These calculated values have been blurred a little, so none is exact

| Crystal | Space group | System | Functional | Result |
|---|---|---|---|---|
| monoclinic ZrO2 | - | V_O | approximate HSE06 | ε(+/2+) − Ev 3.45 eV |
| HfSiO4 | I41/amd, #141 | V_O-N_O | approximate HSE06 | E_bind (N_O[-] + V_O[0] -> (N_O-V_O)[-], > 0 is attractive) -0.21 eV |